These calculated values have been blurred a little, so none is exact.

For Ru migration by the vacancy mechanism in Al (Fm-3m, fcc, on Al's site, paired with a vacancy of Al), approximate r²SCAN gives the migration barrier (in all three dimensions) as 2.03 eV.
Result for Pt diffusing interstitially in GaAs (q=0), approximate HSE level, migration barrier (in all three dimensions): 0.7 eV.
The approximate r²SCAN functional places the migration barrier (in all three dimensions) for Ta diffusing interstitially in ZnSe (q=+2, unpaired electrons: 3) (remark: If the spin changes on the way, to 1 unpaired electrons, the barrier in r2SCAN could be as low as 1.30 eV) at about 1.70 eV.
In the approximate r²SCAN description of H diffusing interstitially in Si (q=-1), the migration barrier (in all three dimensions) is about 0.54 eV.
For F migration by the interstitial mechanism in Ru (P63/mmc, hcp), approximate r²SCAN gives the migration barrier (along [0 0 1]) as 0.5 eV.
Evaluating the migration barrier (in all three dimensions) for Ru diffusing interstitially in TiO₂ (I4₁/amd, anatase, q=+4, unpaired electrons: 2) with approximate HSE gives about 2.06 eV.
For diffusion of the Ru_Ni-V_Ni complex in NiSi (Pnma, orthorhombic), approximate r²SCAN gives the migration barrier (along [1 0 0]) as about 3.04 eV.
For Ga diffusing interstitially in BAs (F4̄3m, zinc-blende, q=+1) (remark: r2SCAN's barrier changed by -0.38 eV from the smaller supercell to the larger, so it may not be converged in the cell's size; In r2SCAN a form with the displaced host atom further from the guest, or the host further rearranged, lies up to 0.8 eV below the lowest compact form; The lowest form's or the saddle's largest moves, in the smaller cell and then in HSE06, add up to over 0.8 Å, so HSE06's value is less sure), approximate HSE gives the migration barrier (in all three dimensions) as 0.92 eV.
Our approximate HSE estimate of the migration barrier (in all three dimensions) for B diffusing interstitially in C (Fd3̄m, diamond-cubic, q=-1, unpaired electrons: 2) is 4.10 eV.
In the case of B diffusing interstitially in InP (q=+1), the migration barrier (in all three dimensions) from approximate HSE is 0.36 eV.
